Surrogate-model predictions

Formula & Functional & Remark & Work of separation [J/m²] \\
\hline
film of ZrSi$_{2}$ (001) on YNi$_{2}$ (100) & surrogate r2SCAN+rVV10 & - & 3.2 \\
P63/mmc Co(0001) on Im-3m Fe(100) & surrogate r2SCAN+rVV10 & - & 4.6 \\
Fe (110) coating on Ta-terminated Ta$_{2}$N (0001) (ε-Fe2N structure) & surrogate r2SCAN+rVV10 & this method has passed no lab check, and failed one on pairs that react & 5.5 \\
film of ZrRh$_{3}$ (110) on MgAl$_{2}$O$_{4}$ (100) & surrogate r2SCAN+rVV10 & this method failed a lab check: work of separation & 2.7 \\
P6/mmm SrPd5(10-10) on P63/m Ti3Se4(11-20) & surrogate r2SCAN+rVV10 & - & 1.7 \\
film of AlSb (110) on Sc$_{4}$C$_{3}$ (110) & surrogate r2SCAN+rVV10 & - & 1.7 \\
film of YCu$_{5}$ (10-10) on ZrIr$_{3}$ (100) & surrogate r2SCAN+rVV10 & - & 4.6 \\
Fe (110) coating on WB (112) (α-MoB structure) & surrogate r2SCAN+rVV10 & this method has passed no lab check, and failed one on pairs that react & 4.6 \\